Machine-learning estimates, not calculations

Compound	Space group	System	Method	Remark	Result
θ-Al2O3	C2/m	C on O's site next to Mo on Al's site	ML-estimated HSE06	shallow levels aren't counted	trap level E$_{t}$ − E$_{v}$ (-/2-) 5.76 eV
monoclinic HfO$_{2}$	-	pair made of a silicon dopant on a hafnium site and vanadium at an interstitial site	surrogate HSE06	shallow levels aren't counted	trap level E$_{t}$ − E$_{v}$ (2-/3-) 5.47 eV
zinc-blende SiGe	F-43m	Au on Si's site next to P on Si's site, an ordered alloy	surrogate HSE06	shallow levels aren't counted	trap level E$_{t}$ − E$_{v}$ (0/-) 0.63 eV
wurtzite GaN	-	pair made of a beryllium dopant on a gallium site and antisite nitrogen on the gallium sublattice (Be$_\text{Ga}$–N$_\text{Ga}$)	ML-predicted HSE06	shallow levels aren't counted	trap level E$_{t}$ − E$_{v}$ (+/0) 1.37 eV
α-SnO	-	pair made of a magnesium dopant on a tin site and a niobium dopant on a tin site (Mg$_\text{Sn}$–Nb$_\text{Sn}$)	surrogate HSE06	shallow levels aren't counted	trap level E$_{t}$ − E$_{v}$ (+/-) 0.2 eV
monoclinic ZrO$_{2}$	P2$_{1}$/c	pair made of a beryllium dopant on a zirconium site and a potassium dopant on a zirconium site (Be$_\text{Zr}$–K$_\text{Zr}$)	ML-HSE06	shallow levels aren't counted	trap level E$_{t}$ − E$_{v}$ (3-/5-) 2.66 eV
MgO	Fm-3m	Sr on Mg's site next to interstitial vanadium (V, which isn't a vacancy)	ML-HSE06	shallow levels aren't counted	trap level E$_{t}$ − E$_{v}$ (3+/2+) 2.31 eV
c-In$_{2}$O$_{3}$	-	pair made of a hafnium dopant on an indium site and nickel at an interstitial site (Hf$_\text{In}$–Ni$_\text{i}$)	ML-HSE06	shallow levels aren't counted	trap level E$_{t}$ − E$_{v}$ (2+/+) 1.96 eV
alpha-quartz SiO2	P3221	Ca on Si's site next to interstitial F	ML-HSE06	shallow levels aren't counted	trap level E$_{t}$ − E$_{v}$ (2-/3-) 4.45 eV
beta-Si$_{3}$N$_{4}$	P6$_{3}$/m	pair made of a missing nitrogen atom and vanadium at an interstitial site	ML-HSE06	shallow levels aren't counted	trap level E$_{t}$ − E$_{v}$ (2-/3-) 5.64 eV
diamond-cubic Ge	Fd$\bar{3}$m	pair made of substitutional bismuth and substitutional palladium (Bi$_\text{Ge}$–Pd$_\text{Ge}$)	ML-predicted HSE06	shallow levels aren't counted	trap level E$_{t}$ − E$_{v}$ (+/0) 0.15 eV
HfZrO$_{4}$	Pc	pair made of a bromine dopant on an oxygen site and an yttrium dopant on a hafnium site (Br$_\text{O}$–Y$_\text{Hf}$), an ordered alloy	ML-predicted HSE06	shallow levels aren't counted	trap level E$_{t}$ − E$_{v}$ (3+/2+) 0.37 eV
zircon-type ZrSiO$_{4}$	-	pair made of a tantalum dopant on a silicon site and hydrogen at an interstitial site (Ta$_\text{Si}$–H$_\text{i}$)	estimated HSE06	shallow levels aren't counted	trap level E$_{t}$ − E$_{v}$ (0/-) 5.79 eV
2H-WSe$_{2}$	P6$_{3}$/mmc	pair made of a niobium dopant on a tungsten site and a zinc dopant on a tungsten site (Nb$_\text{W}$–Zn$_\text{W}$)	estimated HSE06	shallow levels aren't counted	trap level E$_{t}$ − E$_{v}$ (0/-) 0.2 eV
wurtzite ZnO	-	pair made of a carbon dopant on an oxygen site and a lithium dopant on a zinc site (C$_\text{O}$–Li$_\text{Zn}$)	estimated HSE06	shallow levels aren't counted	trap level E$_{t}$ − E$_{v}$ (+/0) 1.58 eV
cubic CeO$_{2}$	-	pair made of an indium dopant on a cerium site and a lanthanum dopant on a cerium site (In$_\text{Ce}$–La$_\text{Ce}$)	ML-predicted HSE06	shallow levels aren't counted	trap level E$_{t}$ − E$_{v}$ (+/0) 0.61 eV
4H-SiC	P6$_{3}$mc	pair made of a magnesium dopant on a silicon site and an antimony dopant on a silicon site (Mg$_\text{Si}$–Sb$_\text{Si}$)	ML-HSE06	shallow levels aren't counted	trap level E$_{t}$ − E$_{v}$ (+/0) 0.33 eV
BN	F$\bar{4}$3m	pair made of a calcium dopant on a boron site and a silicon dopant on a boron site (Ca$_\text{B}$–Si$_\text{B}$)	ML-predicted HSE06	shallow levels aren't counted	trap level E$_{t}$ − E$_{v}$ (+/0) 0.7 eV
InGaZnO$_{4}$	P2/m	pair made of a magnesium dopant on an indium site and a tungsten dopant on a zinc site (Mg$_\text{In}$–W$_\text{Zn}$), an ordered alloy	surrogate HSE06	shallow levels aren't counted	trap level E$_{t}$ − E$_{v}$ (3+/2+) 1.83 eV
rutile SnO$_{2}$	-	pair made of a hafnium dopant on a tin site and iron at an interstitial site (Hf$_\text{Sn}$–Fe$_\text{i}$)	ML-estimated HSE06	shallow levels aren't counted	trap level E$_{t}$ − E$_{v}$ (2+/+) 1.95 eV
CuAu-type InGaAs$_{2}$	-	pair made of a fluorine dopant on an arsenic site and a hafnium dopant on a gallium site (F$_\text{As}$–Hf$_\text{Ga}$), an ordered alloy	ML-predicted HSE06	shallow levels aren't counted	trap level E$_{t}$ − E$_{v}$ (3+/+) 0.04 eV
beta-Ga2O3	C2/m	Fe on Ga's site next to interstitial Na	ML-HSE06	shallow levels aren't counted	trap level E$_{t}$ − E$_{v}$ (2+/+) 0.33 eV
zincblende ZnS	-	complex of an As-on-S substitution and a K-on-Zn substitution	ML-HSE06	shallow levels aren't counted	trap level E$_{t}$ − E$_{v}$ (-/2-) 1.93 eV
cubic Y$_{2}$O$_{3}$	-	pair made of cobalt at an interstitial site and interstitial oxygen (Co$_\text{i}$–O$_\text{i}$)	ML-predicted HSE06	shallow levels aren't counted	trap level E$_{t}$ − E$_{v}$ (3+/2+) 0.91 eV
wurtzite AlN	P6$_{3}$mc	pair made of a manganese dopant on an aluminum site and interstitial aluminum (Mn$_\text{Al}$–Al$_\text{i}$)	ML-predicted HSE06	shallow levels aren't counted	trap level E$_{t}$ − E$_{v}$ (0/-) 5.12 eV
zinc-blende ZnTe	-	pair made of an arsenic dopant on a zinc site and a missing tellurium atom (As$_\text{Zn}$–V$_\text{Te}$)	estimated HSE06	shallow levels aren't counted	trap level E$_{t}$ − E$_{v}$ (+/-) 1.23 eV
diamond cubic Si	-	pair made of copper at an interstitial site and manganese at an interstitial site (Cu$_\text{i}$–Mn$_\text{i}$)	ML-estimated HSE06	shallow levels aren't counted	trap level E$_{t}$ − E$_{v}$ (+/0) 0.7 eV
zinc-blende AlAs	F$\bar{4}$3m	pair made of a beryllium dopant on an aluminum site and chromium at an interstitial site (Be$_\text{Al}$–Cr$_\text{i}$)	ML-HSE06	shallow levels aren't counted	trap level E$_{t}$ − E$_{v}$ (0/-) 1.9 eV
zinc-blende ZnSe	No. 216	B substitutional on Zn complexed with a Hf substitutional on Zn	ML-estimated HSE06	shallow levels aren't counted	trap level E$_{t}$ − E$_{v}$ (3+/+) 1.6 eV
diamond (C)	-	pair made of substitutional strontium and interstitial carbon (Sr$_\text{C}$–C$_\text{i}$)	estimated HSE06	shallow levels aren't counted	trap level E$_{t}$ − E$_{v}$ (+/0) 1.87 eV